Surrogate-model predictions for possibly hypothetical materials:

| Formula | Symmetry | System | Method | Result |
|---|---|---|---|---|
| AgGeAsSe3 | Cc | temperature: 300 | ML-r2SCAN | isotope-pure κph at T = 300 K, averaged over directions (BTE, r2SCAN) 0.55 W/(m K) |
| BiSnAsO6 | No. 149 | - | ML-r2SCAN | isotope-pure κph at T = 300 K, averaged over directions (BTE, r2SCAN) 5.9 W/(m K) |
| AuGeNbO5 | R-3m | at 300 K | ML-r2SCAN | lattice thermal conductivity κ_pure of isotopically pure material 4.1 W/(m K) |
| Cu2Al2Te3S | No. 5 | T = 300 K | ML-r²SCAN+rVV10 | lattice thermal conductivity κ_pure of isotopically pure material 7.3 W/(m K) |
| CsCa8GaSe6S4 | No. 140 | T = 300 K | ML-r²SCAN+rVV10 | lattice thermal conductivity κ_pure of isotopically pure material 2.15 W/(m K) |
| ZnPdF6 | No. 148 | - | ML-r2SCAN | isotope-pure κph at T = 300 K, averaged over directions (BTE, r2SCAN) 7.5 W/(m K) |
| Ca6Sb2As3P3O2 | No. 14 | T = 300 K | ML-r²SCAN+rVV10 | lattice thermal conductivity κ_pure of isotopically pure material 2.14 W/(m K) |
| KSb3O8 | No. 11 | - | ML-r²SCAN+rVV10 | isotope-pure κph at T = 300 K, averaged over directions (BTE, r2SCAN) 2.50 W/(m K) |
| Al4GeSnSb4 | No. 31 | - | ML-r2SCAN | isotope-pure κph at T = 300 K, averaged over directions (BTE, r2SCAN) 34 W/(m K) |
| MnZnSn2Ge2Se8 | No. 148 | temperature: 300 | ML-r2SCAN | isotope-pure κph at T = 300 K, averaged over directions (BTE, r2SCAN) 1.29 W/(m K) |
| Sr2CoUO6 | P21/c | at 300 K | ML-r²SCAN+U | lattice thermal conductivity κ_pure of isotopically pure material 3.16 W/(m K) |
| Y3GaTe6 | Cmc21 | temperature: 300 | ML-r2SCAN | isotope-pure κph at T = 300 K, averaged over directions (BTE, r2SCAN) 1.54 W/(m K) |
| MgB2C2 | No. 58 | - | ML-r2SCAN | isotope-pure κph at T = 300 K, averaged over directions (BTE, r2SCAN) 52 W/(m K) |
| ZnTeO4 | No. 82 | temperature: 300 | ML-r²SCAN+rVV10 | isotope-pure κph at T = 300 K, averaged over directions (BTE, r2SCAN) 2.14 W/(m K) |
| LaTb2Sb2PO12 | No. 2 | T = 300 K | ML-r2SCAN | lattice thermal conductivity κ_pure of isotopically pure material 3.16 W/(m K) |
| Tl2MgGeSe4 | No. 15 | T = 300 K | ML-r²SCAN+rVV10 | lattice thermal conductivity κ_pure of isotopically pure material 0.34 W/(m K) |